Neural-network predictions for real and hypothetical materials:

We ran ML-r2SCAN+rVV10 with HSE06 band edges on Y2SiO5(001) (X2 oxyorthosilicate type) covered by Cd(0001) and found that its electron barrier is 3.03 eV.
When LiTaO3(11−20) (lithium niobate type) covered by W(110) is calculated with ML-r2SCAN+rVV10 with HSE06 band edges, the electron barrier is 1.25 eV.
We ran ML-r2SCAN+rVV10 with HSE06 band edges on Ta2O5(110) (B-type pentoxide type) covered by Zn(0001) and found that its electron barrier is 1.60 eV.
We ran ML-r2SCAN+rVV10 with HSE06 band edges on Zn(0001) on In2O3(110) (bixbyite structure) and found that its electron barrier is -0.18 eV.
We ran ML-r2SCAN+rVV10 with HSE06 band edges on ZnO(10−10) (wurtzite type) covered by Pt(001) and found that its electron barrier is 0.66 eV.
When Y2Si2O7(111) (thortveitite type) covered by Co(0001) is calculated with ML-r2SCAN+rVV10 with HSE06 band edges, the electron barrier is 2.46 eV.
We ran ML-r2SCAN+rVV10 with HSE06 band edges on Zr-terminated SrZrO3(101) (orthorhombic perovskite type) covered by Sb(0001) and found that its electron barrier is 2.84 eV.
When Zn(0001) on LiCl(001) (rock salt structure) is calculated with ML-r2SCAN+rVV10 with HSE06 band edges, the electron barrier is 3.94 eV.
When LaInO3(010) (orthorhombic perovskite type) covered by CuPd(110) is calculated with ML-r2SCAN+rVV10 with HSE06 band edges, the electron barrier is 2.35 eV.
We ran ML-r2SCAN+rVV10 with HSE06 band edges on Ta2O5(110) (B-type pentoxide type) covered by V(110) and found that its electron barrier is 0.59 eV.
When CdF2(110) (fluorite type) covered by CoAl(110) is calculated with ML-r2SCAN+rVV10 with HSE06 band edges, the electron barrier is 0.09 eV.
When Ga2O3(010) (β-gallia structure) covered by Cu(111) is calculated with ML-r2SCAN+rVV10 with HSE06 band edges, the electron barrier is 1.35 eV.